Approximate values: calculated results with some random noise added.

With approximate r2SCAN, the (+/2+) thermodynamic transition level above the valence band edge for copper in an interstitial position complexed with a zinc substitutional on aluminum in alpha-aluminium oxide (R-3c) (remark: Zn_Al–Cu_i(+2) can rearrange into a lower defect; Zn_Al–Cu_i can rearrange into a lower defect) is 0.7 eV.
For the formation energy ΔE_f per vacancy for diffusion of nickel-site copper via nickel vacancies in nickel (Ni), the approximate r2SCAN value is 0.9 eV.
According to approximate r²SCAN (VASP, relaxed, k points: 4), the segregation energy with respect to a bulk site for substitutional B on Si site 1 of plane 4, with 4 Si nearest neighbors, in sample 26 of an amorphous Ti0.50Si0.50 contact to Si equals about -0.79 eV.
As for hexagonal MoTe2 (0001)/cubic GeTe (100), the conduction band step from GeTe to MoTe2 with approximate r²SCAN+rVV10 with HSE06 band edges comes out at 0.11 eV.
The approximate HSE06 functional places the pairing energy (isolated defects minus complex) for neutral pair from neutral constituents for a boron substitutional on carbon complexed with an arsenic substitutional on silicon in 4H-carborundum at 3.7 eV.
For a system consisting of Te on As's site next to Te on As's site in zinc-blende AlAs (F-43m) (remark: the host may rearrange around Te_As–Te_As(0)), the approximate HSE06 pairing energy (isolated defects minus complex) for neutral pair from neutral constituents is -0.2 eV.
The value we adopt for the approximate r²SCAN+rVV10 with HSE06 band edges valence band step from Ca4As2O to CaBr2 of Pnnm CaBr2(010) on I4/mmm Ca4As2O(001) is -3.28 eV.
With exchange and correlation described by approximate HSE06, the pairing energy (isolated defects minus complex) for Fermi level at the host's own trapped hole's level for fluorine in an interstitial position complexed with fluorine in an interstitial position in bixbyite indium sesquioxide (Ia-3) (remark: F_i–F_i(+1) can rearrange into a lower defect; F_i–F_i can rearrange into a lower defect; F_i(+1) can rearrange into a lower defect; F_i can rearrange into a lower defect) is 0.36 eV.
The approximate r2SCAN prediction for the lowest energy found relative to the nearest-neighbour configuration for defects 4.24 Å apart in charge state -3 of a vacant tin site complexed with a nitrogen substitutional on oxygen in tetragonal stannous oxide is about -0.70 eV.
